These calculated values have been blurred a little, so none is exact

Sr on Hf's site next to interstitial H in HfO2 in Pca21 was studied in approximate HSE06 (remark: the host may rearrange around Sr_Hf–H_i(+2); the host may rearrange around Sr_Hf–H_i(+1)), where its (+2/+1) thermodynamic transition level above the valence band edge equals 0.68 eV.